These calculated values have been blurred a little, so none is exact

We ran approximate HSE06 on La on Hf's site next to a vacancy of O in HfZrO4 [Pc] (an ordered alloy) and found that its Eb (> 0 is attractive) for La(Hf)^- + V(O)^- ⇌ (La(Hf)-V(O))^2- is 0.3 eV.

When B on Ga's site next to interstitial N in wurtzite GaN [P63mc] is calculated with approximate HSE06, the Eb (> 0 is attractive) for B(Ga)^0 + N(i)^2+ ⇌ (B(Ga)-N(i))^2+ is 1.7 eV.

When the S–Al complex (S(O)–Al(Hf)) in monoclinic HfO2 is calculated with approximate HSE06 (remark: a level of Al_Hf–S_O may be missing), the Eb (> 0 is attractive) for Al(Hf)^- + S(O)^0 ⇌ (Al(Hf)-S(O))^- is 1.41 eV.

When the vacancy–As complex (V(Ge)–As(Ge)) in argutite (GeO2) is calculated with approximate HSE06 (remark: As_Ge–v_Ge can rearrange into a lower defect; v_Ge(-4) may not be converged; v_Ge can rearrange into a lower defect), the Eb (> 0 is attractive) for As(Ge)^+ + V(Ge)^4- ⇌ (As(Ge)-V(Ge))^3- is 1.21 eV.